Surrogate-model predictions for real and hypothetical materials:

Compound  Space group  Theory  Hole effective mass mp* [m_e]
iron titanium tin oxide (FeTiSnO6)  P-421m  ML-r2SCAN+U  1.95
potassium thallium platinum fluoride (KTlPtF6)  P-31c  ML-r²SCAN  4.1
Ga2S4Se  R-3m  ML-r²SCAN  1.51
potassium sodium bismuth chloride (K2NaBiCl6)  P21/c  ML-r2SCAN+rVV10  6.6